formula, space group, case, method, remark, result
LaScC2, Pbam, "Sc and La on each other's sites, charge: 0", ML-r2SCAN+rVV10, -, formation energy of a close antisite pair 1.73 eV
amorphous Si51Ag49 oxynitride with 11% N, -, -, an ML model of a learned potential, -, mass density 3.59 g/cm^3
"glassy Al2O3-Ga2O3-MgO (18.5 mol% Ga2O3 and 14.8 mol% MgO, balance Al2O3)", -, -, ML-r2SCAN, a learned potential made the glass, estimated Eg (with band tails) 3.72 eV
YMgPd2, P63/mmc, (10-10) surface, ML-r2SCAN, -, E_vac − EF 3.43 eV
Mg2Pd2Pt3, C2/m, -, ML-r2SCAN, -, estimated E_gap 0.00 eV
C7H4OCl2, "P2_1/m, monoclinic", -, ML-r2SCAN+rVV10, -, CBM effective mass 4.0 m_0
KAuBr3, "Pm-3m, cubic", (211) face, ML-r2SCAN, -, surface energy per unit area 0.12 J m-2
"Al0.375Ga0.625P0.8125Sb0.1875/InxAl1−xP (x = 0.25), pseudomorphic on Ge(110)", -, -, ML-HSE06 with spin–orbit coupling, this method failed a lab check, VBO (Al0.375Ga0.625P0.8125Sb0.1875 − In0.25Al0.75P) 0.65 eV
K2MgSiS4, "Fddd, orthorhombic", V(S), ML-HSE06, further charges may be stable, charge-state transition level (−/0) referenced to the VBM 4.14 eV
Ni3P2O8, "Cmce, orthorhombic", -, ML-r2SCAN+U, -, mean linear CTE at 300 K 7.2 ppm/K
Y3Mn11P4, "P6/mmm, hexagonal", -, ML-r2SCAN, -, E_form -0.56 eV per atom
Sc2(HGeO3)3·H2O, P21/c, -, ML-HSE06, -, estimated E_gap 5.07 eV
MgZnS2, "F-43m, cubic", Br(S), "an ML model of the study of a defect (r2SCAN, against HSE06's band edges, with one trapped carrier's self-interaction removed)", further charges may be stable, defect formation energy at mid-gap under the most favorable growth conditions 0.13 eV
"Ge1−xSnx (x = 0.09375)/ZnxCd1−xSe (x = 0.8125), pseudomorphic on Zn0.0625Cd0.9375S(001)", -, -, ML-HSE06 with spin–orbit coupling, this method failed a lab check, VBO (Ge0.90625Sn0.09375 − Zn0.8125Cd0.1875Se) 1.47 eV
IrFePtGa, "F-43m, cubic", -, ML-r2SCAN, -, E_form -0.34 eV per atom
Sr4SbH5, "Immm, orthorhombic", (121) face, ML-r2SCAN, -, E_vac − E_VBM 3.29 eV